Estimates from a network trained on simulations for known or invented materials (not calculations):

When amorphous Ta₂O₅-Al₂O₃-ZrO₂ (molar ratio 50.5:29.7:19.8) is calculated with ML-r2SCAN+rVV10 (remark: a learned potential made the glass), the Young's modulus is 106 GPa.
We ran an ML model of a learned potential on amorphous SiO₂-Sc₂O₃-Y₂O₃ (molar ratio 85.1:9.2:5.7) and found that its density is 2.66 g/cm³.
We ran ML-DFT (r2SCAN) on LiTeRhO6 (space group P-31c) and found that its hole mass is 3.3 m_e.
We ran ML-hybrid DFT (HSE06) on Zn₆Pu₂ON₆ (space group R3̄, rhombohedral) and found that its estimated band gap is 1.43 eV.
When P4/nmm BiOCl(001) on F-43m CuBr(110) is calculated with ML-r2SCAN+rVV10 (remark: this method failed a lab check), the work of separation is 0.17 J/m².
We ran ML-DFT (r2SCAN) on a neutral vacant copper site (VCu) in Cu₃Pd (space group Pm3̄m, cubic) (Cu-rich) and found that its formation energy is 1.14 eV.
We ran ML-r2SCAN+rVV10 on MgInGaS₄ (space group P1̄, triclinic) (at 300 K) and found that its isotopically pure lattice thermal conductivity is 4.8 W/(m K).
When a TlSbTe₂(101̄4)/AgScO₂(0001) stack is calculated with ML-r2SCAN+rVV10 (remark: this method failed a lab check), the work of separation is 1.42 J/m².
We ran ML-r2SCAN with HSE06 band edges on a fluorine self-interstitial (Fᵢ) in CsCaF₃ (space group Pnma, orthorhombic) (remark: further charges may be stable) and found that its transition level above valence band (+1/0) is 0.92 eV.
When F on S's site in KPSe2S (space group Immm) is calculated with ML-DD-RSH-CAM (remark: further charges may be stable), the transition level above valence band (+1/0) is 1.36 eV.
When amorphous SiO₂-Al₂O₃-CaO (molar ratio 58.8:17.6:23.5) is calculated with ML-r2SCAN+rVV10 (remark: a learned potential made the glass), the Young's modulus is 78 GPa.
When Co₃B (space group Pnma, orthorhombic) is calculated with ML-r2SCAN+D4, the bulk modulus is 249 GPa.